All results below come from a machine-learned surrogate that estimates what the named method would give; none is a calculation or measurement. Some random noise has been added.

The interface segregation energy for the Zr interstitial where Zr5Si3 meets Ge(110) (remark: an idealized interface), according to ML-predicted r2SCAN, is -3.1 eV.
Estimated minimum segregation energy (interface minus semiconductor interior, at the most favourable site) for Be at a site normally held by Si at the junction of NbGe2 (CrSi2 type) and Si(111) (remark: an idealized interface) (ML-predicted r2SCAN): about -1.2 eV.
The short answer is that the ML-predicted r2SCAN segregation energy per dopant atom for B on a host lattice site at the junction of MoAl5 (relaxed from COD 1522874) and Si(111) (remark: an idealized interface) is -0.2 eV.
With ML-predicted r2SCAN, the bulk-to-interface segregation energy for the amorphous Ta0.9Nb0.1O2.5/Si(001) heterointerface hosting substitutional Zn on the Si site (remark: an idealized interface; a learned potential made the glass) is 0.1 eV.
Checked the ML-predicted r2SCAN dopant segregation energy (best interface site relative to the semiconductor interior, negative if the interface is preferred) for the P_Ge substitutional defect at the buried interface of CaSi-covered Ge(110) (remark: an idealized interface) and got -1.0 eV.
Within ML-predicted r2SCAN, the interface segregation energy for Sb at a site normally held by Si located at the Si(001)/Hf3Ge2 (U3Si2 type) boundary (remark: an idealized interface) comes to -0.2 eV.
We report the ML-predicted r2SCAN minimum segregation energy (interface minus semiconductor interior, at the most favourable site) for Re (hcp) on Si(110) with the Sc_i defect at the interface (remark: an idealized interface) as about -2.68 eV.
The ML-predicted r2SCAN prediction for the dopant segregation energy (best interface site relative to the semiconductor interior, negative if the interface is preferred) of the Hf_i defect placed at the Ta-on-Si(110) interface (remark: an idealized interface) is -3.02 eV.
Evaluating the segregation energy per dopant atom for interstitial Ta at the buried interface of amorphous Y0.8Sr0.2O1.4-covered Si(001) (remark: an idealized interface; a learned potential made the glass) with ML-predicted r2SCAN gives about 0.24 eV.
According to ML-predicted r2SCAN, the interfacial dopant segregation energy for the Co_i defect at the plane of contact between ScRu and Si(111) (remark: an idealized interface) equals -2.0 eV.
Evaluating the bulk-to-interface transfer energy (dopant energy at the best interface site minus that in the semiconductor) for F at an interstitial site at the interface of Yb3Ge5 on Si(111) (remark: an idealized interface) with ML-predicted r2SCAN gives about -2.3 eV.
